ML-r2SCAN+rVV10 gives glassy Ti18.4Nb12.8O68.8 (remark: a learned potential made the glass) an E_form of -3.1 eV/atom.
ML-DFT (r2SCAN) gives amorphous Ni31Au49P20 (remark: a learned potential made the glass) an E_form of -0.1 eV/atom.